Surrogate-model predictions

Gallium interstitial migration in zinc-blende AlAs [F-43m] (+1 charge state) was studied in estimated DFT-r2SCAN, where its migration barrier equals 1.16 eV. Ge migration by the interstitial mechanism in CdTe [F-43m] (zinc-blende, charge 0) was studied in surrogate DFT-HSE06, where its migration barrier equals 0.62 eV. Within estimated DFT-r2SCAN, palladium interstitial migration in cuprite Cu2O [Pn-3m] (neutral) is found to have a migration barrier of 0.61 eV. N migration by the vacancy mechanism in ZrO2 [P42/nmc] (tetragonal, on O's site, paired with a vacancy of O, charge -1) was studied in estimated DFT-r2SCAN, where its migration barrier equals 2.38 eV. Au migration by the interstitial mechanism in CaF2 [Fm-3m] (fluorite-type, charge +1) was studied in surrogate DFT-HSE06, where its migration barrier equals 1.23 eV. Within ML-DFT-r2SCAN, ruthenium interstitial migration in zinc-blende BAs [F-43m] (+1 charge state) is found to have a migration barrier of 1.93 eV. Diffusion of gallium-site calcium via gallium vacancies in zinc-blende GaSb [F-43m] (+2 charge state) was studied in ML-predicted DFT-HSE06, where its migration barrier equals 1.82 eV. Within estimated DFT-r2SCAN, N migration by the vacancy mechanism in Cu [Fm-3m] (fcc, on Cu's site, paired with a vacancy of Cu) is found to have a migration barrier of 1.01 eV. Iron interstitial migration in bixbyite Sc2O3 [Ia-3] (neutral) was studied in surrogate DFT-r2SCAN, where its migration barrier equals 0.73 eV. Within estimated DFT-r2SCAN, molybdenum interstitial migration in bulk 2H-WSe2 [P63/mmc] (+1 charge state) is found to have a migration barrier of 1.13 eV. Within ML-estimated DFT-r2SCAN, bismuth interstitial migration in α-quartz SiO2 [P3221] (+1 charge state) is found to have a migration barrier of 0.61 eV. Within estimated DFT-r2SCAN, antimony interstitial migration in rhombohedral LiTaO3 [R3c] (-1 charge state) is found to have a migration barrier of 0.69 eV. Diffusion of silicon-site nitrogen via silicon vacancies in orthorhombic NiSi [Pnma] was studied in estimated DFT-r2SCAN, where its migration barrier equals 1.69 eV. Phosphorus interstitial migration in α-quartz GeO2 [P3121] (+1 charge state) was studied in surrogate DFT-HSE06, where its migration barrier equals 1.47 eV. Diffusion of silicon-site iodine via silicon vacancies in 4H-SiC [P63mc] (-2 charge state) was studied in ML-estimated DFT-HSE06, where its migration barrier equals 4.09 eV. Within surrogate DFT-r2SCAN, hydrogen interstitial migration in bixbyite In2O3 [Ia-3] (+1 charge state) is found to have a migration barrier of 0.98 eV.